Surrogate-model predictions

estimated r2SCAN+rVV10 predicts that R-3m Tl2O(0001) on Fm-3m Mg2Si(111) has an ideal work of separation (W_sep) of 0.52 J m⁻².
estimated r2SCAN+rVV10 predicts that a tetragonal pentatantalum trisilicide (110)/trigonal gallium arsenate (01-12) stack (remark: this method failed a lab check: work of separation) has an ideal work of separation (W_sep) of 3.23 J m⁻².